Surrogate-model predictions

Calculations on TiIr<sub>3</sub> (110)/Ti<sub>2</sub>InN (0001) with ML-r2SCAN+rVV10 yield an interfacial work of separation of 6.18 J/m^2.